Estimates, from a fitted model

# ML-estimated direct energy gap [electronvolts]; ML-estimated band-gap energy [eV]; ML-estimated melting point [kelvin]; ML-estimated CTE [ppm/K]; ML-estimated Debye temperature θ_D [K]
PbTe₁₀Ge₆ [P3₂21, No. 154], 0.79, 0.69, 754, 16, 153
La₁.₀₁Sb₀.₉₉S₃, 1.83, 1.68, 1261, 15, 240
AgIn₀.₉₂Sn₀.₀₈O₂ [R3̄m, No. 166], 2.91, 3.00, 1564, 7.9, 293
Rb4ZnP2, 1.76, 1.53, 930, 30, 162
Sr6Cr5N14, 1.42, 0.98, 1558, 12, 416
CaV10O15, 0.92, 0.34, 2058, 11, 608
Ge₀.₁₄Sn₀.₈₆S, 1.33, 1.26, 944, 15, 222
Tl₂In₄Te₄S₃, 1.60, 1.45, 918, 12, 147
(CH₃AsH₃)₃Bi₂I₉, 2.12, 1.28, 530, 26, 141
AgIn₀.₈₇Sn₀.₁₃O₂, 2.77, 2.95, 1487, 7.9, 294
GeSb, 0.72, 0.63, 716, 17, 218
Ga₁.₉₃Fe₀.₀₇O₃, 4.40, 4.34, 1921, 6.7, 560
Eu₂SeCl₆, 2.60, 2.46, 834, 23, 184
RbGeBiO4 [P21/c], 4.26, 3.46, 1125, 16, 255
Sm₂S₂.₉Se₀.₁, 2.23, 2.63, 1918, 12, 290
RbNdAgS₃, 2.65, 2.39, 1288, 18, 221
ZnAg₂Se₄Si, 2.31, 2.36, 1113, 7.3, 204
ZnAl₁.₃Ga₀.₇O₄, 6.09, 5.75, 2040, 7.1, 668
Zn₃SbN, 0.76, 0.54, 1061, 15, 267
Na₄MnSe₃, 2.83, 2.63, 1188, 24, 228
Cs₂AgBiBr₅.₄I₀.₆, 2.51, 2.22, 819, 26, 134
BiSH, 1.37, 1.09, 644, 19, 165
Cu2TeSe3, 0.92, 0.73, 769, 13, 218
Ni₃WSe₆ [R3, No. 146], 0.80, 0.62, 1156, 13, 225
Mg2SeO, 4.00, 4.36, 1923, 13, 456
GeS₀.₈₆Se₀.₁₄, 1.54, 1.49, 858, 14, 265
Cs₂AgBiBr₄.₉₆I₁.₀₄, 2.49, 2.21, 822, 26, 132
Cs4Hg9S11, 1.82, 1.90, 945, 20, 143
GaSbAs₂, 0.63, 0.62, 811, 11, 257
InP0.69Sb0.31, 0.96, 0.80, 1056, 5.0, 260
V₅Tl₄CdTe₁₅Cl [P4, No. 75], 0.55, 0.31, 887, 18, 135
SnBrN, 2.89, 2.17, 973, 15, 219